# Predictions of a model fitted to DFT for possibly hypothetical materials (not calculations)

Formula & Symmetry & System & Functional & Remark & Result \\
\hline
orthorhombic Be$_4$Cd$_2$Si$_3$Sn$_3$As$_{12}$ & Pmn2$_1$, no. 31 & - & ML-r²SCAN & - & Tr(κ$_L$)/3 of the isotopically pure material at 300 K (BTE, r2SCAN functional) 12.7 W m⁻¹ K⁻¹ \\
orthorhombic HgZnSe$_2$(010) surface & Pmc2$_1$, no. 26 & from the bulk band edges & ML-r²SCAN & - & ionization potential 5.61 eV \\
tetragonal LiCd$_2$InSe$_4$(100) surface & I$\bar{4}$, no. 82 & - & ML-r²SCAN & - & surface formation energy 0.56 J/m2 \\
monoclinic Li$_3$PaO$_4$ & P2/c, no. 13 & magnesium on the lithium site & ML-r2SCAN with HSE06 band edges & further charges may be stable & (0/+1) defect level above the top of the valence band 3.97 eV \\
orthorhombic YRhGeO$_5$ & Pbam, no. 55 & yttrium on the germanium site, under the most favorable growth conditions for the defect & ML-r2SCAN with HSE06 band edges & further charges may be stable & defect formation energy E^f for a mid-gap Fermi level 1.73 eV \\
tetragonal ScHfSb & I4/mmm, no. 139 & - & ML-r²SCAN & - & B$_0$ 94 GPa \\
orthorhombic rubidium germanium trichloride(001) surface & Pnma, no. 62 & - & ML-r²SCAN & - & surface formation energy 0.10 J/m2 \\
amorphous SiO2/HfO2 with an oxide layer of 50% Be and 50% Ra & - & - & ML-r²SCAN & a learned potential made the glass; this method failed a lab check; the HfO2 is largely crystalline & ΔV$_T$ -0.669 V \\
tetragonal Zn$_4$Te$_2$SeS & I$\bar{4}$, no. 82 & - & ML-r²SCAN & - & B$_0$ 59 GPa \\
amorphous Ga$_{0.78}$Al$_{0.22}$O$_{1.5}$ & - & - & ML-r²SCAN & a learned potential made the glass & low-frequency dielectric constant 10.6 \\
andalusite-type Al$_2$GeO$_5$ & - & iron on the germanium site & ML-HSE06 & further charges may be stable & (−1/0) defect level above the top of the valence band 2.08 eV \\
In$_{0.5625}$Al$_{0.1875}$Ga$_{0.25}$As/AlSb heterojunction, (001) orientation, at the in-plane lattice constant of InP & - & - & ML-HSE06 + SOC & this method failed a lab check & barrier height for electrons going from In$_{0.5625}$Al$_{0.1875}$Ga$_{0.25}$As to AlSb 0.72 eV \\